Learned estimates of DFT results for real and hypothetical materials.

Ba3CeSe7 (#44), Ba interstitial (Ba_i)
functional: an ML model of the study of a defect (r2SCAN, against HSE06's band edges)
remark: further charges may be stable
E_form (mid-gap Fermi level, growth conditions favoring the defect): 2.34 eV

As2Se3 (#12), interstitial H atom (H_i)
functional: an ML model of the study of a defect (r2SCAN+rVV10, against HSE06's band edges)
remark: further charges may be stable
E_form (mid-gap Fermi level, growth conditions favoring the defect): 1.31 eV

Li6W2Te3Se4 (#5), interstitial H atom (H_i)
functional: an ML model of the study of a defect (r2SCAN, against HSE06's band edges)
remark: further charges may be stable
E_form (mid-gap Fermi level, growth conditions favoring the defect): 1.26 eV

ZnY2Se4 (#63), Se-site N (N_Se), optimal growth conditions for forming the defect
functional: ML-r2SCAN+rVV10 with HSE06 band edges
remark: further charges may be stable
formation energy with the Fermi level at midgap: 1.61 eV

BAs (#186), B-site Ni (Ni_B), optimal growth conditions for forming the defect
functional: ML-r2SCAN with HSE06 band edges
remark: further charges may be stable
formation energy with the Fermi level at midgap: 1.98 eV

Zn3TeS2 (Fdd2), S on Zn's site, in the growth that favours it most
functional: ML-r2SCAN+rVV10 with HSE06 band edges
remark: further charges may be stable
formation energy with the Fermi level at midgap: 3.04 eV

CaGeO4 (P321), N on O's site
functional: an ML model of the study of a defect (r2SCAN, against HSE06's band edges)
remark: further charges may be stable
E_form (mid-gap Fermi level, growth conditions favoring the defect): 3.53 eV

AgSb2Se3F (#11), Ag vacancy defect (v_Ag), optimal growth conditions for forming the defect
functional: ML-r2SCAN+rVV10 with HSE06 band edges
remark: further charges may be stable
formation energy with the Fermi level at midgap: 0.07 eV

Na9Li3V2Se8Br6 (#2), Se-site As (As_Se)
functional: an ML model of the study of a defect (r2SCAN+rVV10, against HSE06's band edges)
remark: further charges may be stable
E_form (mid-gap Fermi level, growth conditions favoring the defect): 1.59 eV

orthorhombic antiperovskite Ca3GeO (#62), O-site Te (Te_O)
functional: an ML model of the study of a defect (r2SCAN, against HSE06's band edges)
remark: further charges may be stable
E_form (mid-gap Fermi level, growth conditions favoring the defect): 3.47 eV

MgAl4SiP6 (#21), Al vacancy defect (v_Al), optimal growth conditions for forming the defect
functional: ML-r2SCAN with HSE06 band edges
remark: further charges may be stable
formation energy with the Fermi level at midgap: 3.52 eV

K3Nd2Am4Nb3O18 (#1), K-on-Nb antisite (K_Nb), optimal growth conditions for forming the defect
functional: ML-r2SCAN with HSE06 band edges
remark: further charges may be stable
formation energy with the Fermi level at midgap: 1.69 eV

Hg2CdTe3 (#9), interstitial S atom (S_i)
functional: an ML model of the study of a defect (r2SCAN+rVV10, against HSE06's band edges)
remark: further charges may be stable
E_form (mid-gap Fermi level, growth conditions favoring the defect): 1.56 eV

PbS2 (R3m), S on Pb's site, in the growth that favours it most
functional: ML-r2SCAN+rVV10 with HSE06 band edges
remark: further charges may be stable
formation energy with the Fermi level at midgap: 0.90 eV

AgCd2InSe4 (#121), interstitial Co atom (Co_i), optimal growth conditions for forming the defect
functional: ML-r2SCAN+rVV10 with HSE06 band edges
remark: further charges may be stable
formation energy with the Fermi level at midgap: 1.44 eV

SiSe2 (#122), Si-on-Se antisite (Si_Se), optimal growth conditions for forming the defect
functional: ML-r2SCAN+rVV10 with HSE06 band edges
remark: further charges may be stable
formation energy with the Fermi level at midgap: 2.33 eV

MgHfN2 (#166), N-site C (C_N), optimal growth conditions for forming the defect
functional: ML-r2SCAN with HSE06 band edges
remark: further charges may be stable
formation energy with the Fermi level at midgap: 1.79 eV

As2Te3 (#12), Te-site N (N_Te), optimal growth conditions for forming the defect
functional: ML-r2SCAN+rVV10 with HSE06 band edges
remark: further charges may be stable
formation energy with the Fermi level at midgap: 2.65 eV

Ga12SnO20 (#197), Sn-on-Ga antisite (Sn_Ga), optimal growth conditions for forming the defect
functional: ML-r2SCAN with HSE06 band edges
remark: further charges may be stable
formation energy with the Fermi level at midgap: -0.86 eV

Ra3InRhO6 (R-3c), interstitial H, in the growth that favours it most
functional: ML-r2SCAN with HSE06 band edges
remark: further charges may be stable
formation energy with the Fermi level at midgap: 1.18 eV

InAlN2 (#33), In-site Tm (Tm_In)
functional: an ML model of the study of a defect (r2SCAN, against HSE06's band edges)
remark: further charges may be stable
E_form (mid-gap Fermi level, growth conditions favoring the defect): 0.72 eV

Zn3AsTe2 (Pbca), Te vacancy, in the growth that favours it most
functional: ML-r2SCAN+rVV10 with HSE06 band edges
remark: further charges may be stable
formation energy with the Fermi level at midgap: 1.89 eV

Cu2InAlTe4 (I-4), Zn on Al's site
functional: an ML model of the study of a defect (r2SCAN+rVV10, against HSE06's band edges)
remark: further charges may be stable
E_form (mid-gap Fermi level, growth conditions favoring the defect): -0.21 eV

AgZnInSe3 (#8), Zn-site Al (Al_Zn), optimal growth conditions for forming the defect
functional: ML-r2SCAN+rVV10 with HSE06 band edges
remark: further charges may be stable
formation energy with the Fermi level at midgap: 0.20 eV